# ML estimates for known or invented materials (not simulated directly)

We ran ML-r²SCAN on TiCoPt [Cmcm, No. 63] and found that its binding energy per atom relative to free atoms (SOC included) is 5.43 eV atom⁻¹.
When MgZr2Ga [P4/mmm, No. 123] is calculated with ML-r²SCAN, the binding energy per atom relative to free atoms (SOC included) is 4.22 eV atom⁻¹.